At the ML-HSE06 level, monoclinic Fe3Mn4O8Rb9 (P2_1, monoclinic) shows an electronic permittivity of 3.56.

At the ML-r2SCANh level, orthorhombic HoInO3 (Pnma, orthorhombic) shows an electronic permittivity of 4.08.

According to ML-r2SCAN, Al7Cu5TeS10O2 (Pccn) has an electronic permittivity by r2SCAN of 5.56.

According to ML-r2SCANh, Hf2BAsO8 (C2) has an electronic permittivity of 4.03.